Calculated results with some random noise added

formula & symmetry & case & theory & remark & result \\
\hline
rhombohedral AlLaO$_{3}$ & R-3c & hafnium-vacancy pair (HfAl–VO) & approximate HSE06 & - & association energy ($\mathrm{Hf_{Al}}^{+1}$ + $\mathrm{V_{O}}^{+1}$ ⇌ ($\mathrm{Hf_{Al}}$–$\mathrm{V_{O}}$)$^{+2}$, energy released on pairing) -0.76 eV \\
α-GaN & - & hydrogen-nitrogen pair ($\mathrm{H_{i}}$–$\mathrm{N_{i}}$) & approximate HSE06 & - & association energy (E$_{F}$ at the CBM, energy released on pairing) 2.16 eV \\
c-BN & - & vacancy-hydrogen pair ($\mathrm{V_{N}}$–$\mathrm{H_{i}}$) & approximate HSE06 & the atom fills the vacancy; v_N–H_i can rearrange into a lower defect & E(+2/+1) - E$_{VBM}$ 3.38 eV \\
baddeleyite (O$_{2}$Zr) & - & aluminum-aluminum pair (AlZr–AlZr) & approximate HSE06 & - & association energy (E$_{F}$ at midgap, energy released on pairing) 0.14 eV \\
ferroelectric orthorhombic HfO$_{2}$ & - & titanium-hydrogen pair ($\mathrm{Ti_{Hf}}$–$\mathrm{H_{i}}$) & approximate HSE06 & - & association energy ($\mathrm{Ti_{Hf}}^{-1}$ + $\mathrm{H_{i}}^{+1}$ ⇌ ($\mathrm{Ti_{Hf}}$–$\mathrm{H_{i}}$)$^{0}$, energy released on pairing) 0.46 eV \\
4H-SiC & P63mc & C on Si's site next to interstitial N & approximate HSE06 & C_Si–N_i(+2) can rearrange into a lower defect; the host may rearrange around C_Si–N_i(+2); C_Si–N_i can rearrange into a lower defect; N_i can rearrange into a lower defect & association energy ($\mathrm{C_{Si}}^{0}$ + $\mathrm{N_{i}}^{+2}$ ⇌ ($\mathrm{C_{Si}}$–$\mathrm{N_{i}}$)$^{+2}$, energy released on pairing) 2.82 eV \\
alpha-quartz SiO2 & P3221 & N on O's site next to N on O's site & approximate HSE06 & - & association energy ($\mathrm{N_{O}}^{0}$ + $\mathrm{N_{O}}^{+1}$ ⇌ ($\mathrm{N_{O}}$–$\mathrm{N_{O}}$)$^{+1}$, energy released on pairing) 2.06 eV \\
alpha-quartz GeO2 & P3121 & Y on Ge's site next to a vacancy of O & approximate HSE06 & Y_Ge can rearrange into a lower defect & association energy ($\mathrm{Y_{Ge}}^{-1}$ + $\mathrm{V_{O}}^{+2}$ ⇌ ($\mathrm{Y_{Ge}}$–$\mathrm{V_{O}}$)$^{+1}$, energy released on pairing) 2.48 eV \\
zinc-blende Si$_{0.5}$Ge$_{0.5}$ & - & gallium-gallium pair (GaSi–GaSi), an ordered alloy & approximate HSE06 & - & association energy (neutral pair from neutral constituents, energy released on pairing) 0.06 eV \\
θ-Al2O3 & C2/m & Hf on Al's site next to a vacancy of Al & approximate HSE06 & v_Al(-3) may not be converged & association energy ($\mathrm{Hf_{Al}}^{+1}$ + $\mathrm{V_{Al}}^{-3}$ ⇌ ($\mathrm{Hf_{Al}}$–$\mathrm{V_{Al}}$)$^{-2}$, energy released on pairing) 2.06 eV \\
zinc-blende AsGa & F-43m & boron-nitrogen pair (BGa–NAs) & approximate HSE06 & B_Ga–N_As(-2) has rearranged away from the named sites & association energy ($\mathrm{B_{Ga}}^{0}$ + $\mathrm{N_{As}}^{0}$ + 2 e⁻ ⇌ ($\mathrm{B_{Ga}}$–$\mathrm{N_{As}}$)$^{-2}$, energy released on pairing) 0.33 eV \\
wurtzite BeO & P63mc & B on Be's site next to B on Be's site & approximate HSE06 & - & association energy ($\mathrm{B_{Be}}^{-1}$ + $\mathrm{B_{Be}}^{0}$ ⇌ ($\mathrm{B_{Be}}$–$\mathrm{B_{Be}}$)$^{-1}$, energy released on pairing) 2.16 eV \\
monoclinic Ga$_{2}$O$_{3}$ & - & fluorine-oxygen pair ($\mathrm{F_{O}}$–$\mathrm{O_{i}}$) & approximate HSE06 & the host may rearrange around F_O–O_i(+1); F_O–O_i(-1) has rearranged away from the named sites & E(+1/-1) - E$_{VBM}$ 1.99 eV \\
2H-S$_{2}$W & - & chlorine-chlorine pair (ClS–ClS) & approximate HSE06 & - & association energy (neutral pair from neutral constituents, energy released on pairing) 0.35 eV \\